ML-r2SCAN+rVV10 with HSE06 band edges gives cubic HfB₁₂(100)/cubic Rb₂O(111) (remark: this method failed a lab check) an electron barrier of 2.1 eV.
ML-r2SCAN+rVV10 with HSE06 band edges predicts that Pm-3m ScPt3(100) on P63mc AlN(10-10) (remark: this method failed a lab check) has an electron barrier of 3.2 eV.
ML-r2SCAN+rVV10 with HSE06 band edges gives cubic PdCu₃(100)/orthorhombic Sr₃GeO(100) (remark: this method failed a lab check) an electron barrier of 0.8 eV.
ML-r2SCAN+rVV10 with HSE06 band edges gives hexagonal Ta₂GaC(0001)/tetragonal KInTe₂(100) (remark: this method failed a lab check) an electron barrier of 0.2 eV.
ML-r2SCAN+rVV10 with HSE06 band edges gives hexagonal Nd(0001)/monoclinic In₆S₇(100) (remark: this method failed a lab check; 4f levels left out) an electron barrier of 0.0 eV.
ML-r2SCAN+rVV10 with HSE06 band edges gives hexagonal WN(101̄0)/hexagonal AlN(101̄0) (remark: this method failed a lab check) an electron barrier of 3.0 eV.
ML-r2SCAN+rVV10 with HSE06 band edges predicts that P63/mmc Re(10-10) on Im-3 IrP3(100) (remark: this method failed a lab check) has an electron barrier of 1.1 eV.
ML-r2SCAN+rVV10 with HSE06 band edges gives CrB-type NiB(010)/rhombohedral Ge₄As₂Te₇(0001) (remark: this method failed a lab check) an electron barrier of 0.1 eV.
ML-r2SCAN+rVV10 with HSE06 band edges predicts that rutile IrO₂(110)/cubic ZrO₂(111) (remark: this method failed a lab check) has an electron barrier of 2.7 eV.
ML-r2SCAN+rVV10 with HSE06 band edges gives trigonal NiTe₂(0001)/α-AlAsO₄(011̄2) (remark: this method failed a lab check) an electron barrier of 1.9 eV.
ML-r2SCAN+rVV10 with HSE06 band edges predicts that rhombohedral PdCoO₂(0001)/trigonal CaMg₂Bi₂(0001) (remark: this method failed a lab check) has an electron barrier of 0.4 eV.
ML-r2SCAN+rVV10 with HSE06 band edges predicts that oP₁₀-CrB₄(101)/pyrochlore Ca₂Ta₂O₇(100), coincidence cell 2 (remark: this method failed a lab check) has an electron barrier of 1.8 eV.